# A fitted model's guesses for known or invented materials

TaIrPtAl (I-4m2)
functional: ML-DFT-r2SCAN
cohesive energy Ec: 6.92 eV atom⁻¹

Ba2Pt7Tc12 (P-6)
functional: ML-DFT-r2SCAN
cohesive energy Ec: 5.89 eV atom⁻¹

LaCoGa (Pnma)
functional: ML-DFT-r2SCAN
cohesive energy Ec: 4.17 eV atom⁻¹

CdTa2Te6 (P-3m1)
functional: ML-DFT-r2SCAN
cohesive energy Ec: 3.75 eV atom⁻¹

Cs3Ba5BiTe2SO2 (P-1)
functional: ML-r²SCAN+rVV10
cohesive energy Ec: 3.99 eV atom⁻¹

Sc2AgGaS5 (Cmc21)
functional: ML-DFT-r2SCAN
cohesive energy Ec: 4.61 eV atom⁻¹

LaC2BrO6 (C2/c)
functional: ML-r²SCAN+rVV10
cohesive energy Ec: 5.82 eV atom⁻¹

Na4NpPu3Se8 (R-3m)
functional: ML-DFT-r2SCAN
cohesive energy Ec: 4.18 eV atom⁻¹

Cd2OF2 (P42/nmc)
functional: ML-r²SCAN+rVV10
cohesive energy Ec: 3.45 eV atom⁻¹

Co2Sn3Au3 (Immm)
functional: ML-DFT-r2SCAN
cohesive energy Ec: 3.63 eV atom⁻¹

KGeF5 (Imma)
functional: ML-DFT-r2SCAN
cohesive energy Ec: 4.15 eV atom⁻¹

Sc5N7 (P4/mmm)
functional: ML-DFT-r2SCAN
cohesive energy Ec: 6.01 eV atom⁻¹

WAgRuO6 (P2/c)
functional: ML-r²SCAN+rVV10
cohesive energy Ec: 5.40 eV atom⁻¹

Ca2Fe7Ag14TeS7I16 (Cmc21)
functional: ML-r²SCAN+rVV10
cohesive energy Ec: 3.26 eV atom⁻¹

Ra2PF (R-3m)
functional: ML-r²SCAN+rVV10
cohesive energy Ec: 4.18 eV atom⁻¹

TiSb2Co (R3m)
functional: ML-DFT-r2SCAN
cohesive energy Ec: 3.92 eV atom⁻¹

Na3GaCrV3O12 (Ia-3)
functional: ML-DFT-r2SCAN
cohesive energy Ec: 5.32 eV atom⁻¹

Cr3Co12MoO24 (R3)
functional: ML-DFT-r2SCAN
cohesive energy Ec: 5.09 eV atom⁻¹

BaMnSi (Cmcm)
functional: ML-r²SCAN+rVV10
cohesive energy Ec: 3.84 eV atom⁻¹

La5RhAu4 (P4/mmm)
functional: ML-DFT-r2SCAN
cohesive energy Ec: 4.70 eV atom⁻¹

Pt2Sr3Ge2 (P63/mmc)
functional: ML-DFT-r2SCAN
cohesive energy Ec: 4.30 eV atom⁻¹

CuS8As8P7 (Cm)
functional: ML-r²SCAN+rVV10
cohesive energy Ec: 3.31 eV atom⁻¹

Sr2AuGa4Al3 (P-4m2)
functional: ML-DFT-r2SCAN
cohesive energy Ec: 3.36 eV atom⁻¹

CaY2Sc4Sn2Te12 (Pnma)
functional: ML-r²SCAN+rVV10
cohesive energy Ec: 4.38 eV atom⁻¹

LaMg10Ga4Cu7 (C2/m)
functional: ML-DFT-r2SCAN
cohesive energy Ec: 2.91 eV atom⁻¹

Cr11Ni8H8Pt11O (P-1)
functional: ML-r²SCAN+rVV10
cohesive energy Ec: 4.61 eV atom⁻¹

ScPt4Cd (F-43m)
functional: ML-DFT-r2SCAN
cohesive energy Ec: 5.37 eV atom⁻¹

Ca3Li4O8 (I4/mmm)
functional: ML-DFT-r2SCAN
cohesive energy Ec: 4.36 eV atom⁻¹

LaCu2 (I41/amd)
functional: ML-DFT-r2SCAN
cohesive energy Ec: 4.08 eV atom⁻¹

ordered Ba1.5Ca1.5La2Nd2Al2 (C2/m)
functional: ML-DFT-r2SCAN
cohesive energy Ec: 3.39 eV atom⁻¹

ordered FeSn0.5Ge0.5 (P2/m)
functional: ML-DFT-r2SCAN
cohesive energy Ec: 4.03 eV atom⁻¹

NaPdP (Cm)
functional: ML-DFT-r2SCAN
cohesive energy Ec: 3.41 eV atom⁻¹